Machine-learning estimates, not calculations

formula, case, theory, result
3C-SiC, B on C's site next to interstitial Na, surrogate HSE06, "complex binding energy, B_C(-1) + Na_i(+1) → B_C–Na_i(0) 0.9 eV"
germanium, nearest-neighbour configuration of N occupying one Ge site and the Li interstitial, ML-HSE06, binding energy (positive if they attract) (Fermi level at the conduction band's bottom) 0.98 eV